Estimated by a model fitted to DFT

Crystal	Space group	Case	Functional	Migration barrier [eV]
SnO	P4/nmm	C migration by the interstitial mechanism, tetragonal, charge +2	ML-estimated HSE	1.14
zinc blende gallium monoarsenide	-	vacancy-assisted diffusion of substitutional O on As sites, doubly positive	ML-predicted HSE	2.49
monoclinic hafnium(IV) oxide	-	Ru hopping between interstitial positions, singly positive	ML-predicted r²SCAN	3.08
θ-aluminum(III) oxide	-	Fe hopping between interstitial positions, net charge 0	surrogate HSE	0.18